Surrogate-model predictions for known or invented materials:

formula	space group	case	theory	remark	result
Li2CoO2	Ibca, No. 73	-	ML-HSE06, on the structure from r2SCAN	-	ε_∞ (HSE06) 3.4
ZrO2–AgV interface	-	-	ML-r²SCAN	a learned potential made the glass; this method failed a lab check	effective metal work function 3.9 eV
InAlAs (62.5% In)/In0.625Al0.375As0.4375P0.5625 heterojunction, pseudomorphic on GaAs(001)	-	-	ML-HSE06+SOC	this method failed a lab check	conduction band offset of In0.625Al0.375As0.4375P0.5625 with respect to In0.625Al0.375As 0.2 eV
Ge	Fd-3m, No. 227	Sb_Ge defect	an ML model of the study of a defect (r2SCAN, against HSE06's band edges)	further charges may be stable	mid-gap defect formation energy in the most favourable chemical-potential limit 0.6 eV
In7GaP8	F-43m, No. 216	Co_Ga defect	ML-r2SCAN+rVV10 with HSE06 band edges	further charges may be stable	donor level (+1/0) above E_v 0.0 eV
C13H8N2O5	P-1, No. 2	-	ML-r²SCAN	-	high-frequency dielectric constant ε_∞ 3.3
ML SnSe2/Sb(01-12)	-	-	ML-r2SCAN+rVV10	-	unrelaxed W_sep 0.4 J/m2
BaGeSe3(1 0 0) slab	C2/m, No. 12	from the bulk band edges	ML-r2SCAN+rVV10	-	ionisation energy 5.5 eV
CaGd4Bi4O13	C2/m	(20-1) surface	ML-r²SCAN	-	surface energy σ 0.5 J/m2
KZn4(BO3)3	P2/c, No. 13	-	ML-r²SCAN	-	hole effective mass 4 m_0
amorphous Ge36As4Ga44Te16	-	-	ML-r2SCAN+D3	a learned potential made the glass	ΔE_f -0.2 eV atom⁻¹
crystalline TaZrN2 on amorphous Al2O3	-	-	ML-r²SCAN	a learned potential made the glass	rigid work of separation 1.1 J/m2